Rough figures, taken from calculations and perturbed at random.

Result for a GaS/WSi2N4 van der Waals heterostructure, approximate r²SCAN+rVV10 with HSE06 band edges level, electron barrier from the bottom layer into the top layer: -0.96 eV.
The approximate r²SCAN+rVV10 with HSE06 band edges data give the electron barrier from the bottom layer into the top layer for a Mo0.25W0.75S2/In2Se3-oct van der Waals heterostructure as 1.32 eV.
According to approximate r²SCAN+rVV10 with HSE06 band edges, the electron barrier from the bottom layer into the top layer for a BiOCl/WSe2 van der Waals heterostructure equals -1.78 eV.
For the electron barrier from the bottom layer into the top layer for a PtSe2/Sb2Te3 van der Waals heterostructure, the approximate r²SCAN+rVV10 with HSE06 band edges value is about 0.19 eV.
With approximate r²SCAN+rVV10 with HSE06 band edges, the electron barrier from the bottom layer into the top layer for an In2Se3-up/BiTeI van der Waals heterostructure is -0.25 eV.
We report the approximate r²SCAN+rVV10 with HSE06 band edges electron barrier from the bottom layer into the top layer for MoTeSe on PtTeS as 0.64 eV.
In the case of a ZnPS3/GaS van der Waals heterostructure, the electron barrier from the bottom layer into the top layer from approximate r²SCAN+rVV10 with HSE06 band edges is about 0.04 eV.
At the approximate r²SCAN+rVV10 with HSE06 band edges level, the electron barrier from the bottom layer into the top layer for a WSe2/WSi2N4 van der Waals heterostructure is about -0.13 eV.
Question: For Bi2Te3 on ZrS2, what is the electron barrier from the bottom layer into the top layer in approximate r²SCAN+rVV10 with HSE06 band edges? Answer: about -0.13 eV.
Turning to a GaSe/PbBi2Te4 van der Waals heterostructure, the approximate r²SCAN+rVV10 with HSE06 band edges electron barrier from the bottom layer into the top layer amounts to 0.95 eV.
Our approximate r²SCAN+rVV10 with HSE06 band edges estimate of the electron barrier from the bottom layer into the top layer for an YOBr/ZrSSe van der Waals heterostructure is 2.7 eV.
Within the approximate r²SCAN+rVV10 with HSE06 band edges approximation, the electron barrier from the bottom layer into the top layer for a PbFI/Bi2Te3 van der Waals heterostructure takes the value about 0.73 eV.
Our approximate r²SCAN+rVV10 with HSE06 band edges estimate of the electron barrier from the bottom layer into the top layer for a SrFI/MoTe2 van der Waals heterostructure is 2.52 eV.
